Machine-learning estimates, not calculations

[ML-estimated r²SCAN+rVV10] cubic antiperovskite Na3OCl (110)/cubic ZnSe2 (110) interface: separation work = 0.98 J/m^2
[ML-estimated r²SCAN+rVV10] R-3 CaSnO3(0001) on P63/mmc K3P(0001): separation work = 1.29 J/m^2
[ML-estimated r²SCAN+rVV10] hexagonal Zr5Al3C (0001)/CdI2-type PdTe2 (0001) interface: separation work = 2.54 J/m^2
[ML-estimated r²SCAN+rVV10] tetragonal TiAlN2 (110) [rock salt (100)]/tetragonal CuAu (101) interface: separation work = 1.78 J/m^2
[ML-estimated r²SCAN+rVV10] hexagonal VP (10-10)/orthorhombic Li2PdO2 (001) interface (remark: this method failed a lab check: work of separation): separation work = 0.36 J/m^2
[ML-estimated r²SCAN+rVV10] hexagonal Hf5Si3 (10-10)/orthorhombic RuB2 (110) interface: separation work = 4.7 J/m^2
[ML-estimated r²SCAN+rVV10] cubic LaCd (100)/trigonal CdAs2O6 (10-10) interface (remark: this method failed a lab check: work of separation): separation work = 5.04 J/m^2
[ML-estimated r²SCAN+rVV10] hexagonal WC (10-10)/rhombohedral Ni3Se2 (01-12) interface: separation work = 1.68 J/m^2
[ML-estimated r²SCAN+rVV10] R-3m Bi(01-12) on I4/mcm Zr2Ni(211): separation work = 2.52 J/m^2
[ML-estimated r²SCAN+rVV10] cubic Laves phase YRh2 (110)/cubic Ir (100) interface: separation work = 4.49 J/m^2
[ML-estimated r²SCAN+rVV10] α-V3S (110)/hexagonal VP (10-10) interface: separation work = 2.94 J/m^2
[ML-estimated r²SCAN+rVV10] tetragonal Ba2PbO4 (001)/cubic RbH (100) interface: separation work = 0.74 J/m^2
[ML-estimated r²SCAN+rVV10] Pt3Sn(111) on PbWO4(101) (scheelite structure) (remark: this method failed a lab check: a work of adhesion's change between two substrates): ideal work of separation (W_sep) = 0.75 J/m^2
[ML-estimated r²SCAN+rVV10] monoclinic CuAl (001)/tetragonal Sr2ZnN2 (001) interface (remark: this method failed a lab check: work of separation): separation work = 1.64 J/m^2
[ML-estimated r²SCAN+rVV10] hexagonal ScTe (10-13)/α-GaGeTe (0001) interface (remark: this method failed a lab check: work of separation): separation work = 0.69 J/m^2
[ML-estimated r²SCAN+rVV10] CrB-type TaB (010)/orthorhombic GeAsSe (001) interface (remark: this method failed a lab check: work of separation): separation work = 2.73 J/m^2